compound; symmetry; functional; remark; result
CsNb15Co3C9Se8; Immm; ML-PBEsol; -; shear modulus 41.6 GPa
a-Y6Se41Te53; -; ML-r²SCAN+rVV10; a learned potential made the glass; density 5.24 g/cm³
NbVNi(0 1 0); Imma; ML-r2SCAN; -; work function 4.17 eV
a-Ge15S60Se18Te7; -; ML-r²SCAN with HSE06's shift; "a learned potential made the glass; this method failed a lab check"; estimated Tauc gap 1.83 eV
interface of ZnSeTe (Te content 93.75%) with GaSb on a (110) ZnSe0.0625Te0.9375 substrate; -; ML-HSE06+SOC; this method failed a lab check; electron barrier from the first layer into the second -0.43 eV
R-3m La2GeI2(0001) on P-4m2 AlInP2(100) [zincblende (110)]; -; ML-r²SCAN+rVV10 with HSE06 band edges; -; valence offset (film less substrate) 0.47 eV
amorphous 68.4GeO2–31.6Na2O (mol%); -; ML-r2SCAN; a learned potential made the glass; static dielectric constant 7.8
bilayer MnI2; -; ML-r²SCAN+rVV10; this method failed a lab check; work of separation 0.198 J/m²